Within ML-HSE, vanadium palladium sulfide (V$_3$Pd$_2$S$_3$) in P4/nmm, no. 129 is found to have an estimated band gap of 0.00 eV.